Ho0.9In0.1Te has an ML-estimated microhardness of 3.27 GPa.
Mg0.6Cd0.4Te0.5Se0.35S0.15 has an ML-estimated band gap of 2.74 electron volts.